Please note that all values here are machine-learned estimates of the indicated method's results, not actual calculations or measurements. Some random noise has been added.

Evaluating the energy of segregation (dopant at the optimal interface site minus dopant in the semiconductor) for C substituting for Ge at the boundary between Ge(110) and a film of VSi2 (CrSi2 type) (remark: an idealized interface) with surrogate r2SCAN gives about -0.7 eV.
Property: interface segregation energy (referenced to the dopant inside the semiconductor, negative if the best interface site attracts it); system: an interface between Ta2Si and Si(001) containing an extra Hf atom between lattice sites (remark: an idealized interface); surrogate r2SCAN value: -2.26 eV.
System: the Au interstitial at the SiGe(001) face beneath a layer of Au (remark: an idealized interface); functional: surrogate r2SCAN; solute segregation energy (energy with the dopant at its preferred interface site less that with it in the semiconductor): -2.3 eV.
The entry for Bi occupying one Si site at the interface of ZrCr2 (relaxed from COD 1524738) on Si(001) (remark: an idealized interface) records the surrogate r2SCAN bulk-to-interface segregation energy as about -2.16 eV.
When one Pt atom in an interstitial position at the SiGe(110) face beneath a layer of SrSi (remark: an idealized interface) is treated with surrogate r2SCAN, the bulk-to-interface segregation energy is -3.26 eV.
Property: dopant segregation energy (best interface site relative to the semiconductor interior, negative if the interface is preferred); system: interstitial Cr at the junction of VGe2 and Si(001) (remark: an idealized interface); surrogate r2SCAN value: -2.1 eV.
Question: For Se on the Si sublattice at the interface of Si(001) with an overlayer of HfN (rock salt) (remark: an idealized interface), what is the segregation energy (best interface site versus semiconductor bulk, negative values favour pile-up) in surrogate r2SCAN? Answer: -1.0 eV.
The entry for an extra N atom between lattice sites placed at the YNi-on-Si(001) interface (remark: an idealized interface) records the surrogate r2SCAN interfacial segregation energy as -2.52 eV.
The best-site segregation energy (interface minus semiconductor interior) that surrogate r2SCAN assigns to substitutional S at the interface of V on Si(110) (remark: an idealized interface) is about -2.37 eV.
[surrogate r2SCAN] The interfacial dopant segregation energy for an interface between a-Nb2O5 and Si(001) containing W at an interstitial site (remark: an idealized interface; a learned potential made the glass) is about -0.31 eV.
Entry for an interface between YB12 (relaxed from COD 2310102) and Si(110) containing the Na_i defect (remark: an idealized interface): surrogate r2SCAN interface segregation energy (referenced to the dopant inside the semiconductor, negative if the best interface site attracts it) = about -0.8 eV.
Our surrogate r2SCAN estimate of the dopant segregation energy (positive if the dopant prefers the semiconductor interior to every interface site) for a single Au interstitial at the Si(111) face beneath a layer of Pt2Ge (Fe2P type) (remark: an idealized interface) is -2.0 eV.
The surrogate r2SCAN dopant segregation energy for interstitial Mn at the plane of contact between Pb and Si(110) (remark: an idealized interface) is -1.2 eV.
The short answer is that the surrogate r2SCAN interfacial segregation energy for Te substituting for Si at the plane of contact between a-Y0.8Ta0.2O1.7 and SiGe3(001) (remark: an idealized interface; a learned potential made the glass) is -1.7 eV.
For Mg occupying one Si site at the interface of SiGe(001) with an overlayer of Au (remark: an idealized interface), the surrogate r2SCAN segregation energy is about -1.63 eV.
Note that the surrogate r2SCAN dopant segregation energy (positive if the dopant prefers the semiconductor interior to every interface site) for the a-Sn0.6Zn0.4O1.6/Si(001) heterointerface hosting one Sn atom in place of a host Si atom (remark: an idealized interface; a learned potential made the glass) is -0.2 eV.
